Machine-learning estimates, not calculations

monoclinic zirconium dioxide in P2_1/c, C-for-Zr substitution adjacent to an Y-for-Zr substitution | ML-predicted hybrid DFT (HSE06) | pairing energy for neutral pair from neutral constituents (positive if bound) 1.16 eV
α-aluminum oxide in R-3c, Al vacancy adjacent to an interstitial Fe atom | ML-estimated hybrid DFT (HSE06) | pairing energy for (V_Al-Fe_i)^{0} from V_Al^{2-} + Fe_i^{2+} (positive if bound) 4.44 eV
4H-silicon carbide in P6_3mc, Sb-for-Si substitution adjacent to a Si vacancy | estimated hybrid DFT (HSE06) (remark: shallow levels aren't counted) | trap level Et − Ev (2−/3−) 2.76 eV
hafnia (HfO2) in Pca2_1, interstitial As (As_i) diffusion, polar orthorhombic, q = +1 | surrogate DFT (r2SCAN) | migration barrier 1.29 eV
bixbyite indium(III) oxide, Be-for-In substitution adjacent to a Cl-for-O substitution | surrogate hybrid DFT (HSE06) | pairing energy for neutral pair from neutral constituents (positive if bound) 2.83 eV
zinc-blende gallium(III) phosphide in F-43m, Al-for-Ga substitution adjacent to a Be-for-Ga substitution | surrogate hybrid DFT (HSE06) | pairing energy for Fermi energy at mid-gap (positive if bound) 0.01 eV
molybdenite (molybdenum disulphide) in P6_3/mmc, C-for-Mo substitution adjacent to a Cl-for-S substitution | ML-estimated hybrid DFT (HSE06) (remark: shallow levels aren't counted) | acceptor ionization energy (0/−) 0.61 eV
germanium (Ge) in Fd-3m, interstitial Au (Au_i) diffusion, diamond-cubic, q = -1 | ML-estimated DFT (r2SCAN) | migration barrier 0.53 eV
silicon (Si) in Fd-3m, interstitial W (W_i) diffusion, diamond-cubic, q = +1 | surrogate hybrid DFT (HSE06) | migration barrier 1.77 eV
wurtzite AlN in P63mc, Mn on Al's site next to Zn on Al's site | estimated hybrid DFT (HSE06) | pairing energy for (Mn_Al-Zn_Al)^{2-} from Mn_Al^{-} + Zn_Al^{-} (positive if bound) -0.53 eV
hexagonal La2O3 in P-3m1, P on La's site next to Si on O's site | ML-estimated hybrid DFT (HSE06) (remark: shallow levels aren't counted) | trap level Et − Ev (4+/2+) 2.73 eV
rutile SnO2 in P42/mnm, Cl on O's site next to interstitial vanadium (V, which isn't a vacancy) | surrogate hybrid DFT (HSE06) | pairing energy for (Cl_O-vanadium_i)^{+} from Cl_O^{+} + vanadium_i^{0} (positive if bound) 0.16 eV